* La₀.₄₄Te₀.₃₁Nb₀.₂₅O₁.₉ glass: ML-r²SCAN (remark: a learned potential made the glass) low-frequency dielectric constant 20
* hexagonal CCaFKO₃ (P-6m2, hexagonal): ML-r2SCAN+rVV10 compression modulus 63 GPa
* amorphous Fe61Si30Te9 oxide: ML-r2SCAN+rVV10 (remark: a learned potential made the glass) Young modulus 70 GPa
* tetragonal DyPS₄(101) (I4₁/acd, tetragonal), from the bulk band edges: ML-r²SCAN (remark: 4f levels left out) valence band maximum below the vacuum level 6.3 eV
* cubic Au₆IrLa₁₂ (Im-3, cubic): ML-r²SCAN predicted energy gap 0.0 eV
* Al₀.₁₂₅Ga₀.₈₇₅Sb/In₀.₁₈₇₅Al₀.₈₁₂₅As₀.₁₈₇₅Sb₀.₈₁₂₅ heterostructure, pseudomorphic on GaSb(001): ML-HSE06 + SOC (remark: this method failed a lab check) electron barrier from the first layer into the second layer 0.4 eV
* Pt(111)/Ta-terminated tungsten carbide-type TaN(10−12): ML-r2SCAN+rVV10 (remark: this method failed a lab check) ideal work of separation (W_sep) 5.3 J/m^2
* film of InY on a-HfSiO₄: ML-r²SCAN (remark: a learned potential made the glass; this method failed a lab check) effective gate work function φm,eff 3.7 eV
* HfZrTiN (P1): ML-r²SCAN E_f -1.0 eV/atom
* CaSnO₃/Ca₀.₅Pb₀.₅Sn₀.₅Ti₀.₅O₃ heterostructure, pseudomorphic on PbHf₀.₇₅Ti₀.₂₅O₃(001): an ML model of a dielectric-dependent hybrid + SOC (remark: this method failed a lab check) electron barrier from the first layer into the second layer 0.5 eV
* triclinic CaLaMgP₃Zn (P-1, triclinic): ML-r2SCAN+rVV10 directionally averaged lattice thermal conductivity κl at 300 K for a monoisotopic composition (Peierls–Boltzmann equation, r2SCAN) 2.6 W m-1 K-1
* I-43d Y₂C₃(110)/P4/nmm AgLaOS(102) interface: ML-r2SCAN+rVV10 (remark: this method failed a lab check) separation work 1.8 J/m^2
* hexagonal As₂CaO₆(11-22) (P6₃/mcm, hexagonal): ML-r²SCAN surface formation energy 0.9 J/m^2
* KTi2AgHF11 (P21/c), (010) surface, from the bulk band edges: ML-HSE06 valence band maximum below the vacuum level 8.7 eV
* amorphous SiO₂/HfO₂ stack with an oxide layer whose cations are 50% dysprosium and 50% polonium: ML-r²SCAN (remark: a learned potential made the glass; this method failed a lab check; the HfO2 is largely crystalline) ΔVt -0.72 V
* Si₀.₅₆₂₅Ge₀.₄₃₇₅/Si₀.₃₄₃₇₅Ge₀.₆₅₆₂₅ heterostructure, pseudomorphic on GaAs(110): ML-HSE06 + SOC (remark: this method failed a lab check) hole barrier from the first layer into the second layer -0.1 eV
* cubic CuIr₃Ni₂Re₁₄ (Im-3, cubic): ML-r²SCAN compression modulus 350 GPa
* Nb2CuRh3 (Cmmm): ML-r²SCAN modulus of rigidity (G) 82 GPa
* Ge₀.₃₈Si₀.₂₈As₀.₁Te₀.₂₄ glass: ML-r2SCAN+rVV10 (remark: a learned potential made the glass) Young modulus 51 GPa
* tetragonal O₄SeSr (I4₁/a, tetragonal): ML-r²SCAN ε(0) 8
* film of MgSi on a-Al₂O₃: ML-r²SCAN (remark: a learned potential made the glass) rigid work of separation 2.0 J/m^2
* Ta₀.₆₈B₀.₂₆Si₀.₀₆O₂.₂₁ glass: ML-r2SCAN+rVV10 (remark: a learned potential made the glass) mass density 6.1 g/cm^3
* P63/mmc C(0001) on Pm-3m Ca3PN(100), fit 2: ML-r2SCAN+rVV10 with HSE06 band edges (remark: this method failed a lab check) ΦBn 1.6 eV
* film of MgAg on a-Al₂O₃, with 4.5 interfacial O atoms per nm²: ML-r²SCAN (remark: a learned potential made the glass) rigid work of separation 3.3 J/m^2
* monoclinic H₈Mg₃Rb₂ (P2, monoclinic): ML-HSE06 high-frequency dielectric constant 3.0
* film of NbPd on a-HfO₂: ML-r²SCAN (remark: a learned potential made the glass) rigid work of separation 2.2 J/m^2
* 1L-BiOI supported on RhTe₂: ML-r2SCAN+rVV10 with HSE06 band edges (remark: this method failed a lab check) ΦBn 0.2 eV
* tetragonal AgCuGeHgTe₄ (I-4, tetragonal), interstitial hydrogen atom (Hᵢ): an ML model of the study of a defect (r2SCAN, against HSE06's band edges) (remark: further charges may be stable) E_form (mid-gap Fermi level, growth conditions favoring the defect) 1.5 eV
* triclinic MoO₈RbV₂ (P-1, triclinic), neutral missing rubidium atom (Va_Rb), Rb-rich: ML-r2SCAN+U defect formation enthalpy ΔHf 3.9 eV
* MgY/Si(001) interface, with P segregation: ML-r2SCAN with HSE06 band edges (remark: this method failed a lab check) ΦBn 0.2 eV
* 1L-SnSe₂ supported on NiTe₂: ML-r2SCAN+rVV10 with HSE06 band edges (remark: this method failed a lab check) ΦBn 0.2 eV
* F-43m ZnSe(100)/P6₃/mmc K₃As(10-11) interface: ML-r2SCAN+rVV10 (remark: this method failed a lab check) separation work 1.0 J/m^2